Neural-network predictions for real and hypothetical materials

VNi2 on top of germanium(111) by ML-r²SCAN with HSE06 band edges (remark: this method failed a lab check) => electron barrier 0.6 eV
Rb2NaCeCl6 [Fm-3m] by ML-r²SCAN+U => mean electron effective mass 30 electron masses
CaFe2F6 [P42/mnm] by ML-HSE06 => predicted band gap 3.7 eV
cubic K6MnBr8 [Fm-3m, No. 225] by ML-r²SCAN+U+rVV10 => hole mass 9 m_e
hexagonal HfV6P4 [P-6m2, No. 187], neutral P monovacancy, P-rich limit by ML-r²SCAN+rVV10 => formation energy 4.0 eV
rhombohedral Bi2MgTe4 [R-3m, No. 166] by ML-r²SCAN+rVV10 (remark: without LO-TO splitting) => highest zone-center phonon frequency 216 cm⁻¹
TaNi2Ga on top of AlGaSb2(001) by ML-r²SCAN with HSE06 band edges (remark: this method failed a lab check) => electron barrier 0.5 eV
monolayer arsenene on NiAl(110) by ML-r²SCAN+rVV10 with HSE06 band edges (remark: this method failed a lab check) => electron barrier 0.7 eV
tetragonal Ho5Ir3 [P4/ncc, No. 130] by ML-r²SCAN => plasma frequency 1.9 eV
rhombohedral Ba2Mn24Ga6Co6Ir [R3m, No. 160] by ML-r²SCAN => bulk modulus 74 GPa
vanadium ditelluride/α-In2Se3 monolayer (octahedral indium down) by ML-r²SCAN+rVV10 => unrelaxed work of separation 0.3 J/m²
Dy0.8Al0.2O1.5 gate dielectric on 4H-SiC by ML-r²SCAN with hybrid band edges (remark: a learned potential made the glass; this method failed a lab check; 4f levels left out) => electron barrier 0.2 eV
cubic potassium sulfide (111) on cubic lithium chloride (100) by ML-r²SCAN+rVV10 (remark: this method failed a lab check) => work of separation 0.2 J/m²
ZnHg2Mo2O8 [I4/mcm] by ML-r²SCAN => formation energy -1.5 eV per atom
Au2Ga on InAlAs2(001) by ML-r²SCAN => interface energy 0.4 J/m²
hexagonal titanium [P63/mmc, No. 194], single nickel impurity atom by ML-r²SCAN => heat of solution from its element 0.3 eV
rhombohedral MgAl2TiO6 [R3, No. 146] by ML-HSE06 => predicted band gap 5.2 eV
amorphous 77.3TiO2–22.7Bi2O3 (mol%) by ML-r²SCAN+rVV10 (remark: a learned potential made the glass) => Young's modulus 87 GPa
cubic PrCd(100) on a cubic aluminum arsenide (110) substrate by ML-r²SCAN+rVV10 with HSE06 band edges (remark: this method failed a lab check; 4f levels left out) => electron barrier 0.7 eV
In0.1875Ga0.8125As0.625Sb0.375/gallium antimonide heterojunction, strained to InP (001) by ML-HSE06 with spin–orbit coupling (remark: this method failed a lab check) => hole barrier from the first layer into the second -0.5 eV
amorphous 71SiO2–13Na2O–5.3P2O5–10.7BaO (mol%) by ML-r²SCAN (remark: a learned potential made the glass) => static dielectric constant 5.8
trigonal Er3RhAu2 [P-3m1, No. 164] by ML-r²SCAN => shear modulus 34 GPa
tetragonal AgCuAl2Se4 [I-4, No. 82] by ML-r²SCAN+rVV10 (remark: without LO-TO splitting) => highest zone-center phonon frequency 372 cm⁻¹
trigonal platinum diselenide (0001) on cubic gallium arsenide (110) by ML-r²SCAN+rVV10 (remark: this method failed a lab check) => work of separation 0.3 J/m²